| Compound | Space group | Method | Shear modulus μ [GPa] |
|---|---|---|---|
| cubic Lu$_{8}$B$_{2}$Pt | Fm$\bar{3}$m, cubic | ML-DFT-r2SCAN | 37.2 |